ML estimates for real and hypothetical materials.

| Formula | Space group | Method | Largest spin moment within a sphere [μB] |
|---|---|---|---|
| KBaRuH6 | #119 | ML-r²SCAN | 0.45 |
| Mn8O21 | #2 | ML-r2SCAN+U | 2.67 |
| PtCo8S8 | #225 | ML-r²SCAN | 0.63 |
| LaCo2Bi3 | #63 | ML-r²SCAN | 1.54 |
| Cu2OAl3 | Pmmm | ML-r²SCAN | 0.23 |
| Zr2MoRu5B2 | P422 | ML-r²SCAN | 0.39 |
| V3SBr4Cl3 | P-42m | ML-r2SCAN+U | 1.77 |
| AgCo(SO4)2 | #12 | ML-r2SCAN+U | 2.83 |
| Ge2VSe3 | #11 | ML-r2SCAN+rVV10 | 1.78 |
| BaFe2Ge4W3 | Cmcm | ML-r²SCAN | 2.28 |
| GeFeSb | #189 | ML-r²SCAN | 2.22 |
| La2NiPdO6 | #14 | ML-r2SCAN+U | 1.66 |